Formula  Space group  Case  Method  IP [eV]
CaMgAs₂O₇ (0001) surface  #150  from the bulk band edges  ML-HSE  7.4